Machine-learning estimates, not calculations

SiC in F-43m, interstitial P atoms in charge state +5, 3C
functional: estimated HSE06
migration barrier: 4.08 eV